Estimated by a model fitted to DFT

| compound | space group | system | theory | remark | result |
|---|---|---|---|---|---|
| GaAs (gallium arsenide) | - | defect pair of a titanium substitutional on gallium and an iodine substitutional on arsenic | ML-HSE06 | - | pair binding energy (I_As[2+] + Ti_Ga[0] → (I_As–Ti_Ga)[2+], positive means attraction) 0.27 eV |
| 4H-SiC | - | defect pair of an antimony substitutional on carbon and a beryllium substitutional on silicon | ML-HSE06 | shallow levels aren't counted | acceptor ionization energy (0/-) 1.35 eV |
| monoclinic ZrO2 | - | defect pair of a lanthanum substitutional on zirconium and a barium substitutional on zirconium | ML-predicted HSE06 | shallow levels aren't counted | donor level (+/0) above E_v 0.5 eV |
| Si2N2O | Cmc21 | Mg on Si's site next to P on Si's site | ML-predicted HSE06 | - | pair binding energy (Mg_Si[0] + P_Si[+] → (Mg_Si–P_Si)[+], positive means attraction) 0.83 eV |
| AlN (aluminum nitride) | - | defect pair of a titanium substitutional on aluminum and a silicon substitutional on nitrogen | surrogate HSE06 | shallow levels aren't counted | double donor level (2+/+) above E_v 1.5 eV |
| cubic BN | - | defect pair of a manganese interstitial and a magnesium substitutional on boron | estimated HSE06 | - | pair binding energy (neutral pair from neutral constituents, positive means attraction) 5.06 eV |
| HfSiO4 | I41/amd, no. 141 | defect pair of a nitrogen interstitial and a potassium substitutional on hafnium | ML-HSE06 | shallow levels aren't counted | transition level (4-/5-) above E_v 5.81 eV |
| wurtzite GaN | P63mc | Hf on Ga's site next to interstitial F | estimated HSE06 | - | pair binding energy (Hf_Ga[+] + F_i[0] → (Hf_Ga–F_i)[+], positive means attraction) 0.58 eV |
| quartz (SiO2) | P3221, no. 154 | defect pair of a copper interstitial and a fluorine substitutional on oxygen | estimated HSE06 | - | pair binding energy (F_O[-] + Cu_i[-] → (F_O–Cu_i)[2-], positive means attraction) 0.07 eV |
| α-Al2O3 | R-3c | Hf on Al's site next to interstitial Cu | ML-estimated HSE06 | shallow levels aren't counted | acceptor ionization energy (0/-) 7.28 eV |
| Y3Al5O12 | Ia-3d | Sn migration by the interstitial mechanism, garnet, charge +4 | estimated r2SCAN | - | migration barrier 1.64 eV |
| polar orthorhombic HfO2 | Pca21, no. 29 | defect pair of a silicon substitutional on oxygen and a copper substitutional on hafnium | estimated HSE06 | - | pair binding energy (Cu_Hf[2-] + Si_O[6+] → (Cu_Hf–Si_O)[4+], positive means attraction) 4.25 eV |